Learned estimates of DFT results for real and hypothetical materials (not calculations).

ML-r2SCAN with HSE06 band edges run on GaAlAs2 (P3m1, no. 156), arsenic-site sulfur (S_As) (remark: further charges may be stable) finished: transition level above valence band (+1/0) = 1.69 eV
ML-r2SCAN with HSE06 band edges run on BeCa2O3 (P-3m1), La on Be's site (remark: further charges may be stable) finished: transition level above valence band (+1/0) = 4.77 eV
ML-r2SCAN+rVV10 with HSE06 band edges run on InAlAs2 (R3m, #160), Nd at the In position (remark: further charges may be stable; 4f levels left out) finished: transition level above valence band (+1/0) = 0.01 eV
ML-r2SCAN with HSE06 band edges run on InGaN2 (I-42d), Zr on In's site (remark: further charges may be stable) finished: transition level above valence band (+1/0) = 1.48 eV
ML-HSE06 run on monoclinic lanthanum vanadate, hydrogen interstitial (H_i) (remark: further charges may be stable) finished: transition level above valence band (+1/0) = 3.42 eV
ML-HSE06 run on InAlO3 (P63/mmc, no. 194), oxygen-site fluorine (F_O) (remark: further charges may be stable) finished: transition level above valence band (+1/0) = 4.05 eV
ML-HSE06 run on SbSc3N4 (Pm), N vacancy (remark: further charges may be stable) finished: transition level above valence band (+1/0) = 1.10 eV
ML-HSE06 run on copper gallium sulfide (I-42d, no. 122), copper-site cobalt (Co_Cu) (remark: further charges may be stable) finished: transition level above valence band (+1/0) = 1.26 eV
ML-r2SCAN with HSE06 band edges run on Al2CrCoNi2S12 (P21/c, no. 14), sulfur self-interstitial (S_i) (remark: further charges may be stable) finished: transition level above valence band (+1/0) = 0.49 eV
ML-HSE06 run on ZrSbO4 (P-1, no. 2), zirconium vacancy defect (Vac_Zr) (remark: further charges may be stable) finished: transition level above valence band (+1/0) = 0.71 eV
ML-DD-RSH-CAM run on RuIn3 (P42/mnm, no. 136), indium-site tin (Sn_In) (remark: further charges may be stable) finished: transition level above valence band (+1/0) = 0.47 eV
ML-DD-RSH-CAM run on Sr2LaNbO6 (Pc, no. 7), oxygen vacancy defect (Vac_O) (remark: further charges may be stable) finished: transition level above valence band (+1/0) = 5.18 eV
ML-HSE06 run on cubic indium nitride, hydrogen interstitial (H_i) (remark: further charges may be stable) finished: transition level above valence band (+1/0) = 0.48 eV
ML-HSE06 run on rubidium perchlorate (P21/m, no. 11), rubidium self-interstitial (Rb_i) (remark: further charges may be stable) finished: transition level above valence band (+1/0) = 5.96 eV
ML-r2SCAN with HSE06 band edges run on rubidium telluride (Pn-3m, no. 224), tellurium self-interstitial (Te_i) (remark: further charges may be stable) finished: transition level above valence band (+1/0) = 0.35 eV
ML-HSE06 run on CsSbSe2 (Pbca, no. 61), antimony antisite on the selenium site (Sb_Se) (remark: further charges may be stable) finished: transition level above valence band (+1/0) = 0.65 eV
ML-HSE06 run on Zr2CoIrSb2 (Pm, no. 6), antimony-site selenium (Se_Sb) (remark: further charges may be stable) finished: transition level above valence band (+1/0) = 1.37 eV
ML-r2SCAN with HSE06 band edges run on ErCrO4Cl (C2/m), O vacancy (remark: further charges may be stable; 4f levels left out) finished: transition level above valence band (+1/0) = 2.40 eV
ML-HSE06 run on TmNiSb (F-43m, no. 216), antimony-site tungsten (W_Sb) (remark: further charges may be stable; 4f levels left out) finished: transition level above valence band (+1/0) = 0.08 eV
ML-r2SCAN with HSE06 band edges run on silicon nitride (Fd-3m, no. 227), nitrogen-site carbon (C_N) (remark: further charges may be stable) finished: transition level above valence band (+1/0) = 1.24 eV
ML-DD-RSH-CAM run on SiSe2 (P21/c), F on Se's site (remark: further charges may be stable) finished: transition level above valence band (+1/0) = 1.81 eV
ML-HSE06 run on wurtz-stannite Ag2CdGeS4, cadmium-site indium (In_Cd) (remark: further charges may be stable) finished: transition level above valence band (+1/0) = 1.72 eV
ML-HSE06 run on Ca2TiO4 (Pnma, no. 62), oxygen-site chlorine (Cl_O) (remark: further charges may be stable) finished: transition level above valence band (+1/0) = 4.30 eV
ML-DD-RSH-CAM run on BaGa2Si2O8 (C2/c), Er on Ba's site (remark: further charges may be stable; 4f levels left out) finished: transition level above valence band (+1/0) = 6.78 eV
ML-HSE06 run on ZnIn2F8 (P21/c, no. 14), fluorine-site sulfur (S_F) (remark: further charges may be stable) finished: transition level above valence band (+1/0) = 2.78 eV
ML-HSE06 run on Ca4Mg3ZnAs4Cl3F (C2/m, no. 12), calcium-site scandium (Sc_Ca) (remark: further charges may be stable) finished: transition level above valence band (+1/0) = 1.74 eV
ML-HSE06 run on tungsten sulfoselenide (R3m, no. 160), selenium-site fluorine (F_Se) (remark: further charges may be stable) finished: transition level above valence band (+1/0) = 0.74 eV
ML-HSE06 run on lead uranate (Pbcm, no. 57), hydrogen interstitial (H_i) (remark: further charges may be stable) finished: transition level above valence band (+1/0) = 1.62 eV
ML-HSE06 run on tantalum oxynitride (P21/c, no. 14), tantalum-site tungsten (W_Ta) (remark: further charges may be stable) finished: transition level above valence band (+1/0) = 2.46 eV
ML-HSE06 run on pyrochlore thulium titanate, thulium-site vanadium (remark: further charges may be stable; 4f levels left out) finished: transition level above valence band (+1/0) = 2.07 eV
ML-DD-RSH-CAM run on MgV2Se3 (P-6m2, no. 187), vanadium self-interstitial (remark: further charges may be stable) finished: transition level above valence band (+1/0) = 2.04 eV